Surrogate-model predictions

Compound, System, Method, Remark, Location of ε(+3/+1) above the valence band edge [eV]
polar orthorhombic HfO2, complex of Ba substituting for Hf and substitutional N on the O sublattice, ML-predicted HSE06, shallow levels aren't counted, 1.66